Estimates, from a fitted model

ML-estimated direct gap [electron volts]:
(OH3NH3)3Bi2Cl9 (space group P6_3/mmc) is 4.41
Au3AgSiO7 is 1.97
La3Ga3Ge2O13 is 5.70
Br2Cu3Se2 is 1.13
SnS0.43Se0.57 is 1.08
Li2V4O11 is 2.39
AgBi2Cl7 (space group Fd-3m) is 3.46
VAgS2 is 0.79
YNiN3 is 1.28
Rb2SiSe3 (space group P-1) is 3.05
SrDyCu0.74Ag0.26Se3 is 2.22
K2Pd3Sn2Se8 is 1.53
EuYCuS3 is 1.81
BeSnP0.59Sb1.41 is 1.07
Na2NiC2 is 1.50
Li6Mn2O5 is 4.09